formula & symmetry & theory & result \\
\hline
Ba1 Mn3 Te4 & #115 & ML-r²SCAN+rVV10 & vibrational contribution to the free energy at 200 K -18.6 meV per atom \\
Cr3 O12 Sm1 Ti4 & #204 & ML-r²SCAN+U & interband ε$_{2}$ at 1.25 eV 1.60 \\